Rough figures, taken from calculations and perturbed at random

* 4H-SiC (P63mc), substitutional As on the Si sublattice paired with Cl in place of one C atom: approximate HSE06 transition level for +2/+1 relative to the VBM 1.99 eV
* β-Si3N4, vacancy on the N site beside Ti replacing a Si atom: approximate HSE06 +1/0 level, VBM-referenced 1.83 eV
* β-Ga2O3 (C2/m), Zn on Ga's site next to interstitial Ga: approximate HSE06 (remark: at or just beyond a band edge in HSE06) thermodynamic +2/0 level above the valence band 4.03 eV
* hafnon, HfSiO4, nearest-neighbour configuration of a vacancy left by a missing O atom and an extra H atom between lattice sites: approximate HSE06 (remark: the atom fills the vacancy) E(+1/-1) − E_VBM 5.35 eV